AlₓGa₁₋ₓSb (x = 0.0625)/InₓGa₁₋ₓSb (x = 0.0625) heterojunction on InP(001) by ML-HSE06 + spin-orbit coupling (remark: this method failed a lab check) → electron barrier from the first layer into the second -0.06 eV
InₓGa₁₋ₓAs (x = 0.375)/In₀.₅₆₂₅Ga₀.₄₃₇₅As₀.₉₃₇₅Sb₀.₀₆₂₅ heterojunction on GaAs(001) by ML-HSE06 + spin-orbit coupling (remark: this method failed a lab check) → electron barrier from the first layer into the second -0.09 eV
ZnS0.375Se0.625/InP on GaAs(001) by ML-HSE06 + spin-orbit coupling (remark: this method failed a lab check) → electron barrier from the first layer into the second -0.36 eV
Si₁₋ₓGeₓ (x = 0.1875)/Si₁₋ₓGeₓ (x = 0.3125) heterojunction on GaAs(001) by ML-HSE06 + spin-orbit coupling (remark: this method failed a lab check) → electron barrier from the first layer into the second 0.11 eV
InₓGa₁₋ₓP (x = 0.75)/MgS₀.₃₁₂₅Se₀.₄₃₇₅Te₀.₂₅ heterojunction on InP(001) by ML-HSE06 + spin-orbit coupling (remark: this method failed a lab check) → electron barrier from the first layer into the second 0.79 eV
In₀.₅Al₀.₅As₀.₇₅P₀.₂₅/In₀.₁₂₅Al₀.₃₁₂₅Ga₀.₅₆₂₅As₀.₈₇₅Sb₀.₁₂₅ heterojunction on InP(001) by ML-HSE06 + spin-orbit coupling (remark: this method failed a lab check) → electron barrier from the first layer into the second -0.16 eV
Zn₀.₈₁₂₅Cd₀.₁₈₇₅S₀.₇₅Se₀.₂₅/InₓGa₁₋ₓAs (x = 0.875) heterojunction on GaAs(001) by ML-HSE06 + spin-orbit coupling (remark: this method failed a lab check) → electron barrier from the first layer into the second -0.67 eV
AlₓGa₁₋ₓSb (x = 0.4375)/InₓAl₁₋ₓAs (x = 0.75) heterojunction on GaSb(001) by ML-HSE06 + spin-orbit coupling (remark: this method failed a lab check) → electron barrier from the first layer into the second -0.96 eV
cadmium selenide/aluminum antimonide heterojunction on Ge(110) by ML-HSE06 + spin-orbit coupling (remark: this method failed a lab check) → electron barrier from the first layer into the second 0.64 eV
In0.125Al0.875As0.25Sb0.75/Al0.25Ga0.75Sb on GaSb(001) by ML-HSE06 + spin-orbit coupling (remark: this method failed a lab check) → electron barrier from the first layer into the second -0.17 eV
GaAs0.9375P0.0625/Si0.75Ge0.25 on Ge(001) by ML-HSE06 + spin-orbit coupling (remark: this method failed a lab check) → electron barrier from the first layer into the second -0.53 eV
In₀.₁₈₇₅Ga₀.₈₁₂₅As₀.₆₈₇₅Sb₀.₃₁₂₅/In₀.₆₂₅Al₀.₂₅Ga₀.₁₂₅As heterojunction on InP(001) by ML-HSE06 + spin-orbit coupling (remark: this method failed a lab check) → electron barrier from the first layer into the second -0.04 eV
In0.25Al0.75P/Al0.1875Ga0.8125As on Ge(110) by ML-HSE06 + spin-orbit coupling (remark: this method failed a lab check) → electron barrier from the first layer into the second 0.12 eV
aluminum antimonide/In₀.₂₅Al₀.₇₅As₀.₆₂₅Sb₀.₃₇₅ heterojunction on CdTe(001) by ML-HSE06 + spin-orbit coupling (remark: this method failed a lab check) → electron barrier from the first layer into the second -0.46 eV
AlAs₀.₅P₀.₂₅Sb₀.₂₅/AlₓGa₁₋ₓP (x = 0.625) heterojunction on GaAs₀.₉₃₇₅Sb₀.₀₆₂₅(001) by ML-HSE06 + spin-orbit coupling (remark: this method failed a lab check) → electron barrier from the first layer into the second -0.23 eV
Al₀.₇₅Ga₀.₂₅P₀.₆₂₅Sb₀.₃₇₅/GaAs₁₋ₓSbₓ (x = 0.6875) heterojunction on GaAs₀.₆P₀.₄(110) by ML-HSE06 + spin-orbit coupling (remark: this method failed a lab check) → electron barrier from the first layer into the second 0.16 eV